ML estimates for known or invented materials (not first-principles results)

Crystal; Symmetry; System; Theory; Remark; Result
1L-ZrSe2 in contact with Sb(01-12); -; -; ML-r2SCAN+rVV10; -; ideal work of separation (unrelaxed) 0.36 J/m²
amorphous In0.53Zn0.27Si0.13Al0.07O1.43; -; -; ML-r2SCAN+rVV10; a learned potential made the glass; energy of formation -2.01 eV atom⁻¹
C3CsN3Ru; P4bm, No. 100; -; ML-r2SCAN+rVV10; -; electron effective mass 1.31 m0
Pb2P2O6; P21/c; N on O's site; ML-r2SCAN with HSE06 band edges; further charges may be stable; (0/−) acceptor level above the valence band 1.32 eV
Y3BiSe6; Pnnm; -; ML-DFT (r2SCAN); -; r2SCAN electronic dielectric constant 9.7
Au7Si4Y3; C2/m, No. 12; -; ML-DFT (r2SCAN); -; predicted energy gap 0.00 eV
amorphous Sn0.56Si0.16Al0.14Ga0.14O1.86; -; -; ML-DFT (r2SCAN); a learned potential made the glass; static dielectric constant 11.7
BiSn9Ta2; P4/mmm, No. 123; -; ML-DFT (r2SCAN); -; predicted energy gap 0.00 eV
orthorhombic BiInO3(100) on top of hexagonal Nb3S4(11-20); -; -; ML-r2SCAN+rVV10; this method failed a lab check; work of separation W_sep 1.35 J/m²
spinel AgCr4InS8; -; -; ML-DFT (r2SCAN); -; m_h* 3.22 m0
KPd2Se3; P-3m1, No. 164; temperature: 300; ML-r2SCAN+rVV10; -; isotopically pure average lattice thermal conductivity at 300 K (r2SCAN, BTE) 2.17 W/m-K
Ce5Nb2O12; P1; (2-10) surface; ML-r2SCAN+U; -; surface energy γ 0.92 J/m²
Mg2Si3Yb3; Cmcm, No. 63; -; ML-DFT (r2SCAN); -; E_form -0.55 eV atom⁻¹
largely disordered Tc3Pb/a-HfO2 interface, interfacial oxygen 2 nm⁻²; -; -; ML-DFT (r2SCAN); a learned potential made the glass; work of separation W_sep without relaxation 1.86 J/m²
Y3V4O8; P-1; (001) surface; ML-DFT (r2SCAN); -; surface energy γ 1.35 J/m²
Ca3Ru on amorphous HfO2; -; -; ML-DFT (r2SCAN); "a learned potential made the glass; this method failed a lab check"; effective work function (EWF) 3.25 eV
CuBSe2; Pna21; Ge on B's site, in the growth that favours it most; ML-r2SCAN with HSE06 band edges; further charges may be stable; defect formation energy with E_F halfway between the VBM and CBM 1.52 eV
ordered Zr0.75Ti0.25S; P4mm, No. 99; -; ML-DFT (r2SCAN); -; predicted energy gap 0.00 eV
Cu3RbTe2; P-3m1, No. 164; -; ML-hybrid DFT (HSE06); -; predicted energy gap 1.84 eV
crystalline AuRu/a-HfO2 interface; -; -; ML-DFT (r2SCAN); a learned potential made the glass; work of separation W_sep without relaxation 1.08 J/m²
Fm-3m LuS(100) on Pnna GeAsSe(001); -; -; ML-r2SCAN+rVV10; this method failed a lab check; work of separation W_sep 1.04 J/m²
amorphous Ta0.42La0.3Zr0.28O2.06; -; -; ML-r2SCAN with HSE06's shift; "a learned potential made the glass; this method failed a lab check"; predicted Tauc band gap 4.99 eV
Pt3Zn contact on 3C-SiC(100); -; -; ML-DFT (r2SCAN); -; interface energy per unit area 0.30 J/m²
amorphous Bi0.52Te0.48; -; -; ML-r2SCAN with HSE06's shift; "a learned potential made the glass; this method failed a lab check"; predicted Tauc band gap 0.73 eV